Estimates, from a fitted model

The ML-estimated band gap energy of ZrTl4Mo3S10 is 1.39 electron volts at ambient temperature.